ML estimates (not simulated directly)

ML-DFT (r2SCAN) run on Ti3Pr2O9 [C2] finished: electronic permittivity = 5.72
ML-r²SCAN+rVV10 run on Ge4As38Te54S4 glass (remark: a learned potential made the glass) finished: formation energy = 0.10 eV/atom
ML-DFT (r2SCAN) run on (SiO2)0.61(MgO)0.29(TiO2)0.1 glass (remark: a learned potential made the glass) finished: formation energy = -2.94 eV/atom
ML-DFT (r2SCAN) run on Zn3PbS4 [I-42m], (102)-oriented surface finished: ionization energy = 5.72 eV